the orthorhombic MoSc₃ (101) surface (Pnma) was studied in ML-r²SCAN, where its WF equals 3.18 eV.
The (100) surface of Nd3N2SeCl (Pnma) was studied in ML-r2SCAN+D4 (remark: 4f levels left out), where its ionization energy equals 4.70 eV.